# Learned estimates of DFT results for known or invented materials

YAu8Bi3 [R3m, No. 160] by ML-r²SCAN → elastic constant (C12) 94 GPa
ZnNi2 [Immm, No. 71] by ML-r²SCAN → elastic constant (C12) 164 GPa
WPdRh2 [Pmmn, No. 59] by ML-r²SCAN → elastic constant (C12) 179 GPa
TiNiSi-type HoPdAl by ML-r²SCAN → elastic constant (C12) 75 GPa
Ba2AlNbO6 [C2/m, No. 12] by ML-r²SCAN → elastic constant (C12) 96 GPa
AgMg2InS4 [I-42m, No. 121] by ML-r2SCAN+rVV10 → elastic constant (C12) 54 GPa
Ta2AsSe [P6_3/mmc, No. 194] by ML-r2SCAN+rVV10 → elastic constant (C12) 110 GPa
Y2MnSi3 [Pmm2, No. 25] by ML-r²SCAN → elastic constant (C12) 57 GPa
AgInF4 [P2_1/c, No. 14] by ML-r²SCAN → elastic constant (C12) 39 GPa
LaGe3 [R-3m, No. 166] by ML-r²SCAN → elastic constant (C12) 50 GPa
LaCuSb2 [P4/nmm, No. 129] by ML-r2SCAN+rVV10 → elastic constant (C12) 56 GPa
GeAg2AlS4 [I222, No. 23] by ML-r²SCAN → elastic constant (C12) 45 GPa
CaRu2Bi2 [I4/mmm, No. 139] by ML-r²SCAN → elastic constant (C12) 57 GPa
Er2FeAl8 [P4/mmm, No. 123] by ML-r²SCAN → elastic constant (C12) 31 GPa
FeCo5Si2B3 [P-4m2, No. 115] by ML-r²SCAN → elastic constant (C12) 169 GPa
BPd4Zn5 [P4/mmm] by ML-r²SCAN → elastic constant (C12) 121 GPa
BaV(RuO4)2 [P2_1, No. 4] by ML-r2SCAN+U → elastic constant (C12) 72 GPa
SrYMn4Ge4 [P4/mmm, No. 123] by ML-r²SCAN → elastic constant (C12) 30 GPa
Sr4NbGe10IrRh [P2_1, No. 4] by ML-r²SCAN → elastic constant (C12) 47 GPa
TiMo5Ir2 [P-4m2, No. 115] by ML-r²SCAN → elastic constant (C12) 161 GPa
HfIrIn [P-62m] by ML-r²SCAN → elastic constant (C12) 145 GPa
CsGd2NiH6C6O14 [P2_1, No. 4] by ML-r2SCAN+U → elastic constant (C12) 26 GPa
La3Ti3Si2W4O24 [P4/mmm, No. 123] by ML-r2SCAN+U → elastic constant (C12) 100 GPa
Bi4(SO4)Te [P2_13, No. 198] by ML-r²SCAN → elastic constant (C12) 26 GPa